The numbers that follow are not calculations or measurements: all are machine-learned estimates of what the specified method would give. Some random noise has been added.

The ML-predicted hybrid DFT (HSE06) result for the complex binding energy for neutral pair from neutral constituents (energy cost of separating the pair) of the complex formed by oxygen at an interstitial site and boron on the silicon site in zinc-blende SiGe (F-43m, an ordered alloy) is 0.4 eV.
Going by ML-predicted hybrid DFT (HSE06), the complex binding energy (positive means attraction) for neutral pair from neutral constituents for an interstitial Cl atom next to an interstitial Na atom in diamond cubic Si (No. 227) should be 1.4 eV.
According to ML-predicted hybrid DFT (HSE06), the binding energy (positive if they attract) (between neutral defects) for Ca on Ge's site next to Sn on Ge's site in zinc-blende SiGe (F-43m, an ordered alloy) equals about 0.28 eV.
The short answer is that the ML-predicted hybrid DFT (HSE06) capture energy (drop in energy on adding one neutral interstitial to the neutral cluster) for the defect in α-Ge made by adding the Ag_i defect to a cluster of one Bi substituted next to a vacancy is 2.84 eV.
The short answer is that the ML-predicted hybrid DFT (HSE06) E_b (positive = bound) for neutral pair from neutral constituents for Ga on Ge's site next to Re on Ge's site in diamond-cubic Ge (Fd-3m) is -0.3 eV.
The ML-predicted hybrid DFT (HSE06) functional places the E<sub>bind</sub> for neutral pair from neutral constituents (positive means attraction) for the Cd–O complex (Cd<sub>Si</sub>–O<sub>i</sub>) in zincblende SiGe (an ordered alloy) at 0.07 eV.
[ML-predicted hybrid DFT (HSE06)] The Eb (neutral defects, energy released on pairing) for a Li_i-Li_i pair in zinc blende SiGe (ordered mixed crystal) is 0.7 eV.
Note on the gallium–yttrium complex (GaSi–YSi) in zinc blende Si₀.₅Ge₀.₅ (atomically ordered alloy): pair binding energy (positive if bound) for neutral defects with ML-predicted hybrid DFT (HSE06) is about 0.9 eV.
The ML-predicted hybrid DFT (HSE06) functional places the stepwise interstitial binding energy for interstitial Zr bound to a monovacancy with two Sn substituted in its first shell in diamond-cubic Ge (Fd-3m) (remark: all defects neutral) at about 2.3 eV.
Next is a pair made of a scandium-on-germanium substitution and an interstitial ruthenium atom in zinc blende Si₀.₅Ge₀.₅ (F4̄3m, #216, an ordered alloy), where ML-predicted hybrid DFT (HSE06) puts the binding energy (positive if they attract) (between neutral defects) at 2.3 eV.
Within the ML-predicted hybrid DFT (HSE06) approximation, the trap binding energy (last interstitial only, all species neutral, positive if trapped) for an interstitial Hf atom held at a dopant-vacancy complex of composition Ga2V in Si takes the value 2.9 eV.
The value we adopt for the ML-predicted hybrid DFT (HSE06) binding energy (positive if they attract) (between neutral defects) of an Ag-for-Si substitution complexed with a F-for-Ge substitution (Ag(Si)–F(Ge)) in zincblende SiGe (F4̄3m, ordered alloy phase) is 2.3 eV.
